Surrogate-model predictions

A Ni interstitial adjacent to a Ga interstitial ($\mathrm{Ni_{i}}$–$\mathrm{Ga_{i}}$) in hexagonal GaN was studied in surrogate HSE (remark: shallow levels aren't counted), where its donor ionization energy (+1/0) equals 0.09 eV.